ML-DFT (r2SCAN) predicts that La2Ba2Se5 [Pnma] (remark: without LO-TO splitting) has a highest optical phonon frequency at Γ of 189 1/cm.

ML-hybrid DFT (HSE06) predicts that LaSbO4 [P-1] has a predicted electronic band gap of 4.42 eV.

ML-r2SCAN+rVV10 gives CuSc2O6Te [Pc] a ΔHf of -2.41 eV/atom.

ML-DFT (r2SCAN) predicts that the (031) surface of BaGa2GeTe5 [Pc] has a VBM depth below vacuum of 5.00 eV.

ML-DFT (r2SCAN) predicts that one platinum and one yttrium atom with their lattice sites swapped in Pt9Zr2Y [P4/mmm] (charge: 0) has a total energy change on exchanging the positions of two nearby atoms of 2.43 eV.

ML-r2SCAN with HSE06 band edges gives the Ni3B/AlN(10-10) metal-semiconductor junction (remark: this method failed a lab check) an n-SBH of 2.80 eV.

ML-DFT (r2SCAN) gives an amorphous SiO2/HfO2 stack with an oxide layer whose cations are 50% tin and 50% magnesium (remark: a learned potential made the glass; this method failed a lab check; the HfO2 is largely crystalline) a change in threshold voltage of -0.170 V.

an ML model of a dielectric-dependent hybrid + SOC gives a β-Al1.25In0.25Ga0.5O3/β-Al0.5In0.25Ga1.25O3 heterostructure on a (010) β-Al0.25Ga1.75O3 substrate (remark: this method failed a lab check) a conduction band offset (β-Al0.5In0.25Ga1.25O3 relative to β-Al1.25In0.25Ga0.5O3) of -0.53 eV.

ML-r2SCAN with HSE06 band edges gives Sr substituting for Ag in Ag3RbS2 [C2/m] (in the growth that favours it most) (remark: further charges may be stable) a formation energy for EF in the middle of the band gap of 1.11 eV.

ML-r2SCAN+rVV10 predicts that a neutral Sb vacancy in SrCuSbS3 [P21/m] (Sb-rich) has a defect formation energy of 1.02 eV.

ML-r2SCAN+rVV10 with HSE06 band edges gives Cr substituting for Cu in CuLa3SiSe7 [P63] (remark: further charges may be stable) a (0/+) thermodynamic transition level above the valence band edge of 1.53 eV.

ML-r2SCANh gives BaHf(BO3)2 [R-3] a high-frequency dielectric constant ε∞ of 3.06.

ML-DFT (r2SCAN) predicts that MoRhCa2O6 [P21/c] (remark: without LO-TO splitting) has a highest optical phonon frequency at Γ of 741 1/cm.

ML-DFT (r2SCAN) gives the YGa6/In2AsP(110) metal-semiconductor junction an interface energy of 0.06 J/m^2.

ML-DFT (r2SCAN) gives GaIrBa4 [I4/m] an intraband plasma frequency of 1.87 eV.

ML-r2SCAN+rVV10 predicts that amorphous S-Ge-Te (32 at.% Ge and 32 at.% Te, balance S) (remark: a learned potential made the glass) has a density of 4.14 g/cm³.